Machine-learning estimates, not calculations

{"compound": "zinc-blende InP", "system": "Sn_In-Ga_P associate", "method": "estimated hybrid DFT (HSE06)", "remark": "shallow levels aren't counted", "acceptor level (1-/0) above Ev [eV]": 0.81}
{"compound": "HfZrO4", "space_group": "Pc", "system": "W_Hf-Ta_Hf associate, an ordered alloy", "method": "ML-predicted hybrid DFT (HSE06)", "remark": "shallow levels aren't counted", "transition level (5-/4-) above Ev [eV]": 5.39}
{"compound": "quartz (SiO2)", "space_group": "P3221", "system": "Ca_Si-Al_Si associate", "method": "surrogate hybrid DFT (HSE06)", "remark": "shallow levels aren't counted", "double acceptor level (2-/1-) above Ev [eV]": 3.52}
{"compound": "cubic Y2O3", "system": "F_i-In_Y associate", "method": "surrogate hybrid DFT (HSE06)", "remark": "shallow levels aren't counted", "triple acceptor level (3-/2-) above Ev [eV]": 5.5}
{"compound": "alpha-Al2O3", "space_group": "R-3c", "system": "Ti_Al-Sn_Al associate", "method": "ML-estimated hybrid DFT (HSE06)", "remark": "shallow levels aren't counted", "double donor level (1+/2+) above Ev [eV]": 3.58}
{"compound": "diamond-cubic Ge", "system": "interstitial vanadium paired with a substitutional Pd atom", "method": "ML-estimated hybrid DFT (HSE06)", "remark": "shallow levels aren't counted", "donor level (0/1+) above Ev [eV]": 0.2}
{"compound": "wurtzite AlN", "space_group": "P63mc", "system": "As on Al's site next to Sn on Al's site", "method": "estimated hybrid DFT (HSE06)", "remark": "shallow levels aren't counted", "transition level (1-/1+) above Ev [eV]": 4.21}
{"compound": "beta-Ga2O3", "space_group": "C2/m", "system": "Te on O's site next to Zn on Ga's site", "method": "ML-hybrid DFT (HSE06)", "remark": "shallow levels aren't counted", "transition level (3+/5+) above Ev [eV]": 1.01}
{"compound": "hexagonal La2O3", "system": "Hf_La-C_O associate", "method": "estimated hybrid DFT (HSE06)", "remark": "shallow levels aren't counted", "donor level (0/1+) above Ev [eV]": 3.19}
{"compound": "alpha-GaN", "system": "O_N-Cu_Ga associate", "method": "surrogate hybrid DFT (HSE06)", "remark": "shallow levels aren't counted", "acceptor level (1-/0) above Ev [eV]": 1.2}
{"compound": "2H-MoS2", "space_group": "P63/mmc", "system": "Be on Mo's site next to a vacancy of Mo", "method": "ML-hybrid DFT (HSE06)", "remark": "shallow levels aren't counted", "double acceptor level (2-/1-) above Ev [eV]": 0.73}
{"compound": "4H-SiC", "space_group": "P63mc", "system": "O_i-Sc_C associate", "method": "surrogate hybrid DFT (HSE06)", "remark": "shallow levels aren't counted", "triple donor level (2+/3+) above Ev [eV]": 0.17}
{"compound": "ceria (CeO2)", "system": "Ge on Ce's site next to Sc on Ce's site", "method": "ML-hybrid DFT (HSE06)", "remark": "shallow levels aren't counted", "acceptor level (1-/0) above Ev [eV]": 0.96}
{"compound": "h-BN", "space_group": "P63/mmc", "system": "B on N's site next to F on N's site", "method": "ML-estimated hybrid DFT (HSE06)", "remark": "shallow levels aren't counted", "double acceptor level (2-/1-) above Ev [eV]": 4.87}
{"compound": "monoclinic ZrO2", "system": "W_Zr-Si_Zr associate", "method": "estimated hybrid DFT (HSE06)", "remark": "shallow levels aren't counted", "triple donor level (2+/3+) above Ev [eV]": 0.34}
{"compound": "beta-Si3N4", "space_group": "P63/m", "system": "Cd on Si's site next to interstitial H", "method": "ML-predicted hybrid DFT (HSE06)", "remark": "shallow levels aren't counted", "donor level (0/1+) above Ev [eV]": 0.09}
{"compound": "monoclinic HfO2", "space_group": "P21/c", "system": "Ag on Hf's site next to Sc on Hf's site", "method": "ML-hybrid DFT (HSE06)", "remark": "shallow levels aren't counted", "transition level (4-/3-) above Ev [eV]": 2.34}
{"compound": "2H-WS2", "system": "Be_i-Br_S associate", "method": "ML-hybrid DFT (HSE06)", "remark": "shallow levels aren't counted", "double donor level (1+/2+) above Ev [eV]": 0.37}
{"compound": "rhombohedral LaAlO3", "space_group": "R-3c", "system": "Sc on Al's site next to Sc on Al's site", "method": "surrogate hybrid DFT (HSE06)", "remark": "shallow levels aren't counted", "transition level (0/2+) above Ev [eV]": 0.25}
{"compound": "bixbyite In2O3", "space_group": "Ia-3", "system": "Li_i-C_O associate", "method": "surrogate hybrid DFT (HSE06)", "remark": "shallow levels aren't counted", "transition level (1+/3+) above Ev [eV]": 2.32}
{"compound": "cubic diamond (C)", "system": "Sc_C-Ga_C associate", "method": "estimated hybrid DFT (HSE06)", "remark": "shallow levels aren't counted", "acceptor level (1-/0) above Ev [eV]": 3.59}
{"compound": "anatase TiO2", "space_group": "I41/amd", "system": "S on O's site next to interstitial K", "method": "estimated hybrid DFT (HSE06)", "remark": "shallow levels aren't counted", "transition level (3+/5+) above Ev [eV]": 1.93}
{"compound": "cubic Sc2O3", "space_group": "Ia-3", "system": "Cl on O's site next to interstitial H", "method": "estimated hybrid DFT (HSE06)", "remark": "shallow levels aren't counted", "acceptor level (1-/0) above Ev [eV]": 5.46}
{"compound": "c-Si", "system": "K_i-Bi_Si associate", "method": "ML-hybrid DFT (HSE06)", "remark": "shallow levels aren't counted", "transition level (0/2+) above Ev [eV]": 0.91}
{"compound": "zircon-type HfSiO4", "system": "P_Si-Mn_Hf associate", "method": "surrogate hybrid DFT (HSE06)", "remark": "shallow levels aren't counted", "donor level (0/1+) above Ev [eV]": 2.19}
{"compound": "B1 MgO", "system": "Se_O-B_Mg associate", "method": "ML-estimated hybrid DFT (HSE06)", "remark": "shallow levels aren't counted", "acceptor level (1-/0) above Ev [eV]": 5.95}
{"compound": "zircon (ZrSiO4)", "system": "V_Si-Mn_Si associate", "method": "ML-predicted hybrid DFT (HSE06)", "remark": "shallow levels aren't counted", "transition level (6-/5-) above Ev [eV]": 5.12}
{"compound": "alpha-CaF2", "system": "Na_i-C_i associate", "method": "ML-hybrid DFT (HSE06)", "remark": "shallow levels aren't counted", "double donor level (1+/2+) above Ev [eV]": 4.29}
{"compound": "InGaZnO4", "space_group": "P2/m", "system": "V_O-Ca_In associate, an ordered alloy", "method": "ML-hybrid DFT (HSE06)", "remark": "shallow levels aren't counted", "transition level (1-/1+) above Ev [eV]": 2.87}